crystal, space group, system, method, remark, result
hexagonal Nb3S4(10-10) on top of SiO2(101) [I-42d], -, -, ML-r2SCAN+rVV10, this method failed a lab check, work of separation per unit area 1.77 J/m²
SrCuSbOSe2, P21/m, substitutional chlorine on the oxygen site, ML-DD-RSH-CAM, further charges may be stable, (0/-) thermodynamic transition level above the valence band edge 1.65 eV
H in hcp Co at 500 K, -, -, ML-r2SCAN, -, free energy of solute segregation to grain boundaries -0.18 eV
K2NaInI4, P2/m, -, ML-r2SCAN+rVV10, -, shear modulus G 7.5 GPa
ZrTa5C2, P21/m, (11-2) surface, ML-r2SCAN, -, electron work function 4.30 eV
Y2La3S7, C2/m, -, ML-r2SCAN, -, predicted band gap Eg 0.00 eV
P4/nmm TaMoN(001) on P63/mmc WS2(0001), -, -, ML-r2SCAN+rVV10, this method failed a lab check, work of separation per unit area 0.83 J/m²
amorphous Sn45Ga40Zn15 oxide, -, -, ML-r2SCAN+rVV10, a learned potential made the glass, ρ 6.05 g/cm^3
orthorhombic LaFeO3(100) on top of sulvanite-type Cu3VSe4(110), -, -, ML-r2SCAN+rVV10, this method failed a lab check, work of separation per unit area 0.95 J/m²
Ti5NiP2 (100), I4/mcm, -, ML-r2SCAN, -, electron work function 4.02 eV
Sr3Al2P4, C2/c, phosphorus monovacancy, ML-DD-RSH-CAM, further charges may be stable, (0/-) thermodynamic transition level above the valence band edge 1.85 eV
Mg8Ag2Sn (100), Imm2, -, ML-r2SCAN, -, electron work function 3.77 eV
TlScMo2O8, P-3m1, -, ML-r2SCAN, -, high-frequency dielectric constant 3.38
amorphous Na42As13Se23S22 (at.%), -, -, ML-r2SCAN, a learned potential made the glass, static dielectric constant ε0 11.0
Sr2O5, P212121, "(010) surface, from the bulk band edges", ML-r2SCAN+rVV10, -, ionization energy 4.58 eV
Sc3NiRuAu, Cmm2, -, ML-r2SCAN, -, shear modulus G 48.8 GPa